Machine-learning estimates, not calculations

Calculations on a film of FePt(001) [P4/mmm] on BaTiO3(110) [P4mm] with surrogate r²SCAN+rVV10 (remark: this method failed a lab check: work of separation) yield a work of separation of 1.5 J m⁻².

Calculations on a film of NiSi(001) [Pnma] on AuZn(110) [Pm-3m] with surrogate r²SCAN+rVV10 yield a work of separation of 2.6 J m⁻².

With surrogate r²SCAN+rVV10, we obtain for a film of ZnTe(110) [F-43m] on NiTiO3(0001) [R-3] a work of separation of 0.7 J m⁻².

Calculations on a film of Mo2C(010) [Pbcn] on Y2BiO2(001) [I4/mmm] with surrogate r²SCAN+rVV10 yield a work of separation of 2.7 J m⁻².

With surrogate r²SCAN+rVV10, we obtain for a film of Hf3Si2(100) [P4/mbm] on YSi2(101) [I41/amd] a work of separation of 3 J m⁻².

With surrogate r²SCAN+rVV10, we obtain for a film of HfO2(100) [P42/nmc] on BN(110) [F-43m] a work of separation of 2.6 J m⁻².

With surrogate r²SCAN+rVV10, we obtain for a film of NdGa2(0001) [P6/mmm] on ZrO2(001) [P42/nmc] (remark: this method failed a lab check: work of separation) a work of separation of 1.8 J m⁻².

Calculations on a film of ScPt3(100) [Pm-3m] on Pt2Si(100) [I4/mmm] with surrogate r²SCAN+rVV10 yield a work of separation of 3.7 J m⁻².

With surrogate r²SCAN+rVV10, we obtain for Pbcn V2C(010) on R-3c FeBO3(10-11) (remark: this method failed a lab check: work of separation) a work of separation of 3 J m⁻².

With surrogate r²SCAN+rVV10, we obtain for a film of Mg4Nb2O9(0001) [P-3c1] on ZnGeO3(0001) [R-3] a work of separation of 2.3 J m⁻².

With surrogate r²SCAN+rVV10, we obtain for a film of CsPbBr3(100) [Pm-3m] on BiInO3(110) [Pna21] a work of separation of 0.5 J m⁻².

With surrogate r²SCAN+rVV10, we obtain for the Os(0001)/MoC(10−10) interface (remark: this method has passed no lab check, and failed one on pairs that react) a work of separation of 5.4 J m⁻².

Calculations on a film of MoB2(01-12) [R-3m] on Rb2PtCl6(111) [Fm-3m] with surrogate r²SCAN+rVV10 (remark: this method failed a lab check: work of separation) yield a work of separation of 1.2 J m⁻².

With surrogate r²SCAN+rVV10, we obtain for the Os(0001)/HfSi(210) interface (remark: this method has passed no lab check, and failed one on pairs that react) a work of separation of 4.6 J m⁻².

Calculations on a film of PaAs2(001) [P4/nmm] on Ca2ZnN2(001) [I4/mmm] with surrogate r²SCAN+rVV10 (remark: this method failed a lab check: work of separation) yield a work of separation of 0.6 J m⁻².

With surrogate r²SCAN+rVV10, we obtain for P6/mmm YCo5(11-21) on R32 Ni3Se2(01-12) a work of separation of 2 J m⁻².

Calculations on P63/mcm Ti5Si3(10-10) on Fm-3m HfO2(110) with surrogate r²SCAN+rVV10 (remark: this method failed a lab check: work of separation) yield a work of separation of 2.9 J m⁻².

With surrogate r²SCAN+rVV10, we obtain for a film of K(110) [Im-3m] on W5Si3(101) [I4/mcm] a work of separation of 1.1 J m⁻².

Calculations on a film of Ba3SnO(100) [Pm-3m] on ZrGe(010) [Pnma] with surrogate r²SCAN+rVV10 yield a work of separation of 1.5 J m⁻².

Calculations on a film of In2Ge2O7(010) [C2/m] on SbI3(0001) [R-3] with surrogate r²SCAN+rVV10 yield a work of separation of 0.4 J m⁻².

Calculations on a film of HfTe3(001) [P21/m] on Ag(110) [Fm-3m] with surrogate r²SCAN+rVV10 yield a work of separation of 1.1 J m⁻².

With surrogate r²SCAN+rVV10, we obtain for a film of InPO4(011) [Cmcm] on BaI2(100) [Pnma] a work of separation of 1.1 J m⁻².

Calculations on a film of CuAu3(100) [Pm-3m] on Hf(10-11) [P63/mmc] with surrogate r²SCAN+rVV10 yield a work of separation of 4.3 J m⁻².

With surrogate r²SCAN+rVV10, we obtain for a film of CsS(011) [Immm] on AlGaAs2(112) [P-4m2] [zincblende (110)] a work of separation of 0.4 J m⁻².